Estimates, from a fitted model

For each compound: ML-estimated band gap [eV]; ML-estimated highest optical phonon frequency [wavenumbers]
Ge0.05Si0.95S2 (Ibam) = 3.30 620
Cs₆InTe₄Cl = 2.59 187
AgGaO₀.₈Se₁.₂ = 1.90 622
In₀.₄Al₀.₆As = 1.79 368
KAsGeS₅ = 2.45 453
Sb₀.₉Bi₀.₁TeI = 1.02 179
LuIn₃Se₆ = 1.35 229
cubic Li₂TiCl₆ (Fm-3m) = 2.73 392
ZnCu₂Si₀.₅₁Sn₀.₄₉Se₄ = 1.42 402
HfS₀.₈₇Te₁.₁₃ = 0.63 300
Sr₂NdSbO₆ = 4.03 711
BMo₄Se₄Te₄ = 0.44 616
BaLaAg₀.₄Cu₀.₆Se₃ = 2.06 193
NdIO = 4.45 451
Cd₂AsSbSe₅ = 1.47 251
ZnIn2S1.2O2.8 = 2.73 568